TiWC2 in Amm2; ML-DFT-PBEsol; resistivity at 300 K 25 μΩ cm
VMo7PdAu3 in C2/m, neutral Mo vacancy, Mo-rich; ML-r2SCAN+rVV10; formation energy 2.2 eV